A fitted model's guesses for possibly hypothetical materials.

| compound | method | remark | work of adhesion [J m⁻²] |
|---|---|---|---|
| two-layer VOCl2 slab | ML-r2SCAN+rVV10 | this method failed a lab check | 0.215 |
| two-layer NbCoSe4 slab | ML-r2SCAN+rVV10 | this method failed a lab check | 0.357 |
| bilayer Mg3Ge4O10(OH)2 | ML-r2SCAN+rVV10 | this method failed a lab check | 0.316 |
| two-layer BiOTe slab | ML-r2SCAN+rVV10 | this method failed a lab check | 0.371 |
| bilayer Ta2AgS4 | ML-r2SCAN+rVV10 | this method failed a lab check | 0.404 |
| two-layer LiB(OH)4 slab | ML-r2SCAN+rVV10 | this method failed a lab check | 0.574 |
| two-layer SiAs slab | ML-r2SCAN+rVV10 | this method failed a lab check | 0.257 |
| bilayer YTiTe3 | ML-r2SCAN+rVV10 | this method failed a lab check | 0.300 |
| two-layer Mg2Al2Te5 slab | ML-r2SCAN+rVV10 | this method failed a lab check | 0.227 |
| bilayer TiVSe4 | ML-r2SCAN+rVV10 | this method failed a lab check | 0.349 |
| two-layer Ba(OH)2 slab | ML-r2SCAN+rVV10 | this method failed a lab check | 0.468 |
| two-layer FeTeO3(H2O) slab | ML-r2SCAN+rVV10 | this method failed a lab check | 0.473 |
| two-layer Mg3Si4O10(OH)2 slab | ML-r2SCAN+rVV10 | this method failed a lab check | 0.247 |
| bilayer Ni2SbTe2 | ML-r2SCAN+rVV10 | this method failed a lab check | 0.423 |
| two-layer MoLi2S4 slab | ML-r2SCAN+rVV10 | this method failed a lab check | 0.198 |
| bilayer AsSe2 | ML-r2SCAN+rVV10 | this method failed a lab check | 0.303 |